Estimated by a model fitted to DFT

| Formula | Functional | Remark | Work of separation W_sep [J m⁻²] |
|---|---|---|---|
| Nb3B4 (001) on LiCl (100) | estimated r²SCAN+rVV10 | this method failed a lab check: work of separation | 0.45 |
| Pt2Ge3 (100) on Pr2O2Te (101) | estimated r²SCAN+rVV10 | this method failed a lab check: work of separation | 1.21 |
| P6/mmm SrPd5(10-10) on Cmcm Nb2B3(010) | estimated r²SCAN+rVV10 | - | 4.47 |
| LaCrO3 (001) on Co3O4 (110) | estimated r²SCAN+rVV10 | - | 2.47 |
| Cr3C2 (001) on PrAlO3 (01-12) | estimated r²SCAN+rVV10 | this method failed a lab check: work of separation | 1.89 |
| YH2 (111) on WC (11-20) | estimated r²SCAN+rVV10 | - | 2.56 |
| ZnSiAs2 (100) on AlAs (100) | estimated r²SCAN+rVV10 | - | 2.5 |
| Ba3P2O8 (0001) on Ba5Ta4O15 (0001) | estimated r²SCAN+rVV10 | - | 1.4 |
| CuPd (110)–Li3PO4 (010) (lithiophosphate type) interface | estimated r²SCAN+rVV10 | this method failed a lab check: a work of adhesion's change between two substrates | 0.8 |
| InN (0001)A on MgCl2 (0001) | estimated r²SCAN+rVV10 | - | 0.18 |
| P4/mmm NbRu(101) on I4/mmm ZrH2(112) | estimated r²SCAN+rVV10 | - | 2.93 |
| CuAl (11-2) on InGaSb2 (112) [zincblende (110)] | estimated r²SCAN+rVV10 | this method failed a lab check: work of separation | 1.27 |
| Fm-3m Al(100) on Fm-3m Ni(111) | estimated r²SCAN+rVV10 | - | 4.11 |
| YGa2 (0001) on TiSi2 (010) (Cmcm) | estimated r²SCAN+rVV10 | - | 3.12 |
| Al (100) on NaYS2 (0001) | estimated r²SCAN+rVV10 | this method failed a lab check: work of separation | 0.28 |
| TiAlN2 (110) [rock salt (100)] on GaSb (110) | estimated r²SCAN+rVV10 | this method failed a lab check: work of separation | 0.69 |
| Sr (111)–N-ended Ta2N (0001) (ε-Fe2N type) interface | estimated r²SCAN+rVV10 | this method has passed no lab check, and failed one on pairs that react | 2.33 |
| MgAu (111) on TaAs (103) | estimated r²SCAN+rVV10 | - | 1.56 |
| LaPb3 (111) on SrGa2Te4 (010) | estimated r²SCAN+rVV10 | this method failed a lab check: work of separation | 0.63 |
| K (110)–MoB2 (01−12) (rhombohedral MoB2 type) interface | estimated r²SCAN+rVV10 | this method has passed no lab check, and failed one on pairs that react | 1.34 |
| Mo2C (010) on AlInN2 (010) [wurtzite (10-10)] | estimated r²SCAN+rVV10 | this method failed a lab check: work of separation | 3.23 |
| Pd4S (001) on Nb3Al2C (100) | estimated r²SCAN+rVV10 | - | 4.98 |
| YAg (110) on Ba3GeO (010) | estimated r²SCAN+rVV10 | this method failed a lab check: work of separation | 1.04 |
| Co2Si (101) on KN3 (112) | estimated r²SCAN+rVV10 | this method failed a lab check: work of separation | 0.83 |
| LiO (10-10) on BiCuS2 (001) | estimated r²SCAN+rVV10 | - | 0.37 |
| Pt3Sn (111)–TaN (001) (rock salt structure) interface | estimated r²SCAN+rVV10 | this method has passed no lab check, and failed one on pairs that react | 3.07 |
| NdPO4 (010) on As2Te3 (100) | estimated r²SCAN+rVV10 | - | 0.21 |
| P4/mmm NbRu(110) on P4/mbm Nb3B2(100) | estimated r²SCAN+rVV10 | - | 5.06 |
| Nb3B2 (100) on MoP (10-11) | estimated r²SCAN+rVV10 | - | 4.07 |
| monoclinic BiVO4 (110) on GdNbO4 (110) | estimated r²SCAN+rVV10 | - | 1.41 |
| InP (111)B on ZnTe (111)A | estimated r²SCAN+rVV10 | - | 1.97 |
| TaRu (111) on TaC (100) | estimated r²SCAN+rVV10 | - | 3.32 |